Estimates for ideal, clean interfaces

β-Co(111) on ε-GaSe(0001) by ML-estimated r2SCAN+rVV10 (remark: this method failed a lab check: work of separation) → work of separation 0.73 J/m²
hexagonal Ti2GaC(0001) on cubic LaN(100) by ML-estimated r2SCAN+rVV10 (remark: this method failed a lab check: work of separation) → work of separation 2.51 J/m²